ML-r²SCAN+rVV10 predicts that Imma BaPbO3(001) on Cmcm BaZnOS(011), fit 3 (remark: this method failed a lab check) has a work of separation of 1.4 J/m².
ML-r²SCAN+rVV10 predicts that SrMoO₄ (112) [I4₁/a]/MoP (101̄0) [P6̄m2] (remark: this method failed a lab check) has a work of separation of 0.7 J/m².
ML-r²SCAN+rVV10 predicts that LiI (100) [Fm3̄m]/YInO₃ (101̄0) [P6₃cm] (remark: this method failed a lab check) has a work of separation of 0.9 J/m².
ML-r²SCAN+rVV10 predicts that CrN (100) [Fm3̄m]/Na₂Se (111) [Fm3̄m] (remark: this method failed a lab check) has a work of separation of 0.5 J/m².
ML-r²SCAN+rVV10 predicts that RbCl (100) [Fm3̄m]/AgCu₂AsO₄ (010) [Pmn2₁] (remark: this method failed a lab check) has a work of separation of 0.4 J/m².
ML-r²SCAN+rVV10 gives WO₃ (001) [P4/nmm]/TiN (100) [Fm3̄m] (remark: this method failed a lab check) a work of separation of 1.4 J/m².
ML-r²SCAN+rVV10 gives Pm-3m BaSnO3(110) on I-42m Cu2CdGeSe4(001) (remark: this method failed a lab check) a work of separation of 0.6 J/m².
ML-r²SCAN+rVV10 gives GeSb₂Te₄ (0001) [R3̄m]/NdGaO₃ (100) [Pnma] (remark: this method failed a lab check) a work of separation of 0.4 J/m².
ML-r²SCAN+rVV10 gives La (0001) [P6₃/mmc]/BaO₂H₂ (001) [P2₁/c] (remark: this method failed a lab check) a work of separation of 0.9 J/m².
ML-r²SCAN+rVV10 gives Sc₂C (0001) [P3̄m1]/ErNiSb (110) [F4̄3m] (remark: this method failed a lab check) a work of separation of 2.3 J/m².
ML-r²SCAN+rVV10 predicts that LiI (100) [Fm3̄m]/LaPd₃ (100) [Pm3̄m] (remark: this method failed a lab check) has a work of separation of 1.2 J/m².
ML-r²SCAN+rVV10 predicts that Sc₃InN (100) [Pm3̄m]/NiSb₂ (010) [Pnnm] (remark: this method failed a lab check) has a work of separation of 2.0 J/m².